# Machine-learning estimates for real and hypothetical materials (not calculations)

crystal & symmetry & theory & magnetic moment [μB per atom] \\
\hline
Pt4Sn & P4/m & ML-DFT-r2SCAN & 0.000 \\